Properties predicted by machine learning for materials that may not exist.

formula  symmetry  functional  interband imaginary permittivity ε″ at 3 eV
HfNiPt2  P4/mmm  ML-r²SCAN  26.8
Sr3Hf2ZrP6  C2/m, #12  ML-r²SCAN  6.32
Ba2Ir2Rb3  C2/m  ML-r²SCAN  7.00
Y2CrPtC  P4/mmm  ML-r²SCAN  10.1
Ba3Al6Sb10As3  P2/m  ML-r2SCAN+rVV10  15.9
Zr3CrAl3Si2  P-62m, #189  ML-r²SCAN  18.6
SrScAu2  P4/mmm, #123  ML-r²SCAN  7.72
Mg4NbZnAg7  P4/mmm, #123  ML-r²SCAN  8.4
YPd8Ga2  C2/m, #12  ML-r²SCAN  11.9
Fe3CoMoPd4Pt4  Amm2, #38  ML-r²SCAN  18.9
Y3Pd2Ir7  R-3m, #166  ML-r²SCAN  15.4
TaRh4Pt  Cmmm, #65  ML-r²SCAN  24.0
Ti4NiZn  P4/mmm, #123  ML-r²SCAN  14.4
SrPd2Al  R-3m, #166  ML-r²SCAN  5.94
MgZn3In3Ag11  Fmmm  ML-r²SCAN  6.18
Ta5Ti6Zn  Immm, #71  ML-r²SCAN  16.0
Sc2Ni2Te  P-6m2  ML-r2SCAN+rVV10  14.2
LaCuPtSn  P-3m1, #164  ML-r²SCAN  10.7
CaZn4Ga2  Cmmm, #65  ML-r²SCAN  18.2
Y2NbTi3  Cmmm  ML-r²SCAN  14.6
Th2Mn2FeRu4  P-3m1  ML-r²SCAN  19.7
Mo2Rh3  I4/mmm, #139  ML-r²SCAN  26.5
La4Hg3Pt4Se5S  P2/m, #10  ML-r2SCAN+rVV10  10.6
Sc3RhIr2Sn3  Cmc2_1, #36  ML-r²SCAN  17.0